ML estimates for possibly hypothetical materials (not calculations):

Within ML-DFT (r2SCAN), FeRe3SnTa6W (P1) is found to have a states at Fermi level with spin-orbit coupling of 0.392 per eV per atom.